1. Rh2Ni3Ge (P-3m1), (01-12) surface: ML-r2SCAN tensile surface stress averaged over directions 2.85 N/m
2. LuNiGa4 (Cmcm), (001) surface: ML-r2SCAN tensile surface stress averaged over directions 1.91 N/m
3. Mn3Nb6VZn3O24 (Pbcn), (110) surface: ML-r2SCAN+U tensile surface stress averaged over directions 0.67 N/m
4. BInO3 (P63/mmc), (10-10) surface: ML-r2SCAN+U tensile surface stress averaged over directions 1.37 N/m
5. Y2CoMo3 (R-3m), (10-11) surface: ML-r2SCAN tensile surface stress averaged over directions 2.43 N/m
6. CaZnMnCl6 (P-31c), (10-12) surface: ML-r2SCAN+U tensile surface stress averaged over directions 0.34 N/m
7. C30H28Co2Cl6O10 (P-1), (001) surface: ML-r2SCAN+rVV10 tensile surface stress averaged over directions 0.10 N/m
8. ZnPtSn2 (Cmcm), (010) surface: ML-r2SCAN tensile surface stress averaged over directions 0.96 N/m
9. Co2MnSi (Fm-3m), (110) surface: ML-r2SCAN tensile surface stress averaged over directions 1.75 N/m
10. GaAlO3 (Cc), (010) surface: ML-r2SCAN tensile surface stress averaged over directions -0.25 N/m
11. Ti5Ga3 (P63/mcm), (0001) surface: ML-r2SCAN tensile surface stress averaged over directions 0.87 N/m
12. Y6Fe2In (Immm), (101) surface: ML-r2SCAN tensile surface stress averaged over directions 0.60 N/m
13. BaLaMg (P4/nmm), (001) surface: ML-r2SCAN tensile surface stress averaged over directions 0.34 N/m
14. Sc2Cr2Ge2C (C2/m), (001) surface: ML-r2SCAN tensile surface stress averaged over directions 0.82 N/m
15. Ba3MgGeN4 (Pnna), (011) surface: ML-r2SCAN tensile surface stress averaged over directions 0.85 N/m
16. AlGa3As2Pd15 (Pmc21), (010) surface: ML-r2SCAN tensile surface stress averaged over directions 1.46 N/m
17. Ca5FeO6 (C2/m), (111) surface: ML-r2SCAN+U tensile surface stress averaged over directions 0.50 N/m
18. Pt5CdAs (P4/mmm), (001) surface: ML-r2SCAN tensile surface stress averaged over directions 1.57 N/m
19. Cs3HgI5 (Pbca), (010) surface: ML-r2SCAN+rVV10 tensile surface stress averaged over directions 0.03 N/m
20. Sc6Ta (P-31m), (10-10) surface: ML-r2SCAN tensile surface stress averaged over directions 0.83 N/m
21. Ba4As3PSe2O18 (Cc), (221) surface: ML-r2SCAN tensile surface stress averaged over directions 0.33 N/m
22. Co3Se8 (R-3), (11-20) surface: ML-r2SCAN tensile surface stress averaged over directions 0.80 N/m
23. LiI (P-3m1), (01-11) surface: ML-r2SCAN+rVV10 tensile surface stress averaged over directions 0.06 N/m
24. Ca2Pd3Ir (R-3m), (10-11) surface: ML-r2SCAN tensile surface stress averaged over directions 1.99 N/m